triclinic Zr7Ca2O16 in P-1, #2, lanthanum on the calcium site (La_Ca), in the growth that favours it most by ML-r2SCAN with HSE06 band edges (remark: further charges may be stable) → formation energy with the Fermi level at midgap -1.72 eV